Estimated by a model fitted to DFT

crystal  theory  remark  work of separation [J/m²]
cubic LiZn(111) on a cubic Ca(111) substrate  ML-r²SCAN+rVV10  -  1
I4/mcm Hf2Si(101) on P2/c YTaO4(010)  ML-r²SCAN+rVV10  this method failed a lab check: work of separation  1.6
Cmcm Nb2B3(010) on P63/mmc MoS2(0001)  ML-r²SCAN+rVV10  this method failed a lab check: work of separation  1.6
Pm-3m ScPd3(110) on I4/mmm WSi2(110)  ML-r²SCAN+rVV10  -  3.9
I4mm BaSrTi2O6(110) [perovskite (100)] on Pm-3m CsPbCl3(100)  ML-r²SCAN+rVV10  -  1.2
cubic TaN(100) on a tetragonal MnF₂(100) substrate  ML-r²SCAN+rVV10  this method failed a lab check: work of separation  1.3
cubic Cu(111) on a trigonal Ti₃O(0001) substrate  ML-r²SCAN+rVV10  -  4.1
Zr(0001) in contact with HfSi₂(101) (C49 structure)  ML-r²SCAN+rVV10  this method has passed no lab check, and failed one on pairs that react  3.5
cubic NiSi₂(110) on a cubic HfMo₂(110) substrate  ML-r²SCAN+rVV10  -  4.2
Fm-3m Cu(111) on Pm-3m Cu3Au(100)  ML-r²SCAN+rVV10  -  3.5
orthorhombic Ag₃Sn(001) on a hexagonal AuSn(0001) substrate  ML-r²SCAN+rVV10  -  1.8
Li(110) in contact with CaWO₄(001) (scheelite structure)  ML-r²SCAN+rVV10  this method failed a lab check: a work of adhesion's change between two substrates  1
P6/mmm HfB2(10-11) on F-43m GaN(100)  ML-r²SCAN+rVV10  this method failed a lab check: work of separation  4.7
monoclinic Nb₆C₅(021) on a monoclinic Lu₂Si₂O₇(110) substrate  ML-r²SCAN+rVV10  this method failed a lab check: work of separation  1.4
Rh(001) in contact with Mo₂C(110) (ζ-Fe2N structure)  ML-r²SCAN+rVV10  this method has passed no lab check, and failed one on pairs that react  5
hexagonal LaSeF(101̄0) on a cubic KZnF₃(110) substrate  ML-r²SCAN+rVV10  -  0.5
cubic SrF₂(110) on an orthorhombic GdScO₃(001) substrate  ML-r²SCAN+rVV10  -  1.2
tetragonal Ba₂ZrS₄(001) on a SiO₂(110) (I4̄2d) substrate  ML-r²SCAN+rVV10  -  1.8
tetragonal CuAu(101) on a rhombohedral TlSbTe₂(112̄0) substrate  ML-r²SCAN+rVV10  this method failed a lab check: work of separation  1
hexagonal K₃P(101̄0) on a tetragonal Cu₂CdGeSe₄(103) substrate  ML-r²SCAN+rVV10  -  0.9
Be(0001) in contact with ZnF₂(110) (rutile structure)  ML-r²SCAN+rVV10  this method failed a lab check: a work of adhesion's change between two substrates  0.7
P-3m1 MgCl2(0001) on I4/mmm Ba2PbO4(110)  ML-r²SCAN+rVV10  -  0.2
tetragonal CoSn₂(110) on an orthorhombic AlO₂H(100) substrate  ML-r²SCAN+rVV10  this method failed a lab check: work of separation  0.4
R3c BiAlO3(11-20) on F-43m ScAuSn(110)  ML-r²SCAN+rVV10  -  2.2
Fm-3m Au(111) on Pnma CaSnO3(001)  ML-r²SCAN+rVV10  this method failed a lab check: work of separation  1
Pd(111) on NbSi2(0001) (C40 structure)  ML-r²SCAN+rVV10  this method has passed no lab check, and failed one on pairs that react  4.3
hexagonal Os(101̄1) on a cubic ScRh₃(100) substrate  ML-r²SCAN+rVV10  -  5.6
Fddd TiSi2(111) on Fm-3m Rh(111)  ML-r²SCAN+rVV10  -  4.4
cubic Mo(111) on an orthorhombic RuB₂(100) substrate  ML-r²SCAN+rVV10  -  4.6
Fd-3m NdMg2(110) on I4/m Nb5Te4(110)  ML-r²SCAN+rVV10  -  1.4
P-6m2 ZrTe(10-10) on R-3 BiI3(0001)  ML-r²SCAN+rVV10  this method failed a lab check: work of separation  0.3
tetragonal CoPt(100) on a trigonal Er₂O₂Se(0001) substrate  ML-r²SCAN+rVV10  this method failed a lab check: work of separation  1.9